Crystal & Method & Remark & Work per unit area to separate the interface into two free surfaces [J m⁻²] \\
\hline
P4/nmm BaZrN2(001) on P-3m1 PtSe2(0001), fit 2 & ML-r2SCAN+rVV10 & this method failed a lab check & 0.64 \\
Fm-3m YSb(100) on R-3m NaTlO2(10-14) & ML-r2SCAN+rVV10 & this method failed a lab check & 1.23 \\
R-3c TeO3(0001) on F-43m ZnS(111)A & ML-r2SCAN+rVV10 & this method failed a lab check & 2.44 \\
I4/mmm In(110) on I4/mmm Sr3Ti2O7(001) & ML-r2SCAN+rVV10 & this method failed a lab check & 0.67 \\
TiSi$_2$(010) (Fddd) covered by orthorhombic SrCaSi(001) & ML-r2SCAN+rVV10 & this method failed a lab check & 1.67 \\
palmierite-type Ba$_3$V$_2$O$_8$(0001) covered by cubic CeO$_2$(111) & ML-r2SCAN+rVV10 & this method failed a lab check & 0.51 \\
R-3m RbNdSe2(10-14) on Pnnm PtO2(010) & ML-r2SCAN+rVV10 & this method failed a lab check & 1.52 \\
orthorhombic Sb$_2$Se$_3$(100) covered by rutile RuO$_2$(110) & ML-r2SCAN+rVV10 & this method failed a lab check & 0.72 \\
hexagonal Zr$_5$Si$_3$(10$\bar{1}$0) covered by rhombohedral PdCoO$_2$(01$\bar{1}$2) & ML-r2SCAN+rVV10 & this method failed a lab check & 3.95 \\
CrB-type NiB(010) covered by cubic BaZrO$_3$(100), coincidence cell 4 & ML-r2SCAN+rVV10 & this method failed a lab check & 1.35 \\
Pm-3m FeCo(110) on Pna21 MgGeN2(010) & ML-r2SCAN+rVV10 & this method failed a lab check & 2.34 \\
tetragonal SrS$_2$(112) covered by cubic ScPd$_3$(100) & ML-r2SCAN+rVV10 & this method failed a lab check & 1.99 \\
trirutile ZnSb$_2$O$_6$(100) covered by fcc Pd(100) & ML-r2SCAN+rVV10 & this method failed a lab check & 1.55 \\
Fm-3m Al(100) on I4/mmm Bi2O2Se(101) & ML-r2SCAN+rVV10 & this method failed a lab check & 0.98 \\
orthorhombic Rb$_2$S$_3$(110) covered by tetragonal W$_5$Si$_3$(101) & ML-r2SCAN+rVV10 & this method failed a lab check & 1.77 \\
hexagonal Ti(0001) covered by orthorhombic InOF(011) & ML-r2SCAN+rVV10 & this method failed a lab check & 4.54 \\
tetragonal AlInP$_2$(100) [zincblende (110)] covered by hexagonal Ti$_2$InN(0001) & ML-r2SCAN+rVV10 & this method failed a lab check & 3.11 \\
tetragonal Rb$_2$HgO$_2$(001) covered by δ-NbN(100) & ML-r2SCAN+rVV10 & this method failed a lab check & 0.30 \\
cubic ZnSe(110) covered by orthorhombic Pd$_3$S(110) & ML-r2SCAN+rVV10 & this method failed a lab check & 1.26 \\
tetragonal SnO$_2$(110) covered by hexagonal YB$_2$(11$\bar{2}$0) & ML-r2SCAN+rVV10 & this method failed a lab check & 2.67 \\
I41/a SrMoO4(001) on R-3m Pt3Te4(0001) & ML-r2SCAN+rVV10 & this method failed a lab check & 0.38 \\
cubic CaS(100) covered by cubic AgBr(100) & ML-r2SCAN+rVV10 & this method failed a lab check & 0.84 \\
tetragonal Ti$_5$Se$_4$(100) covered by bcc Na(100) & ML-r2SCAN+rVV10 & this method failed a lab check & 0.53 \\
Pm-3m KZnF3(110) on P63/mmc WS2(0001) & ML-r2SCAN+rVV10 & this method failed a lab check & 0.24 \\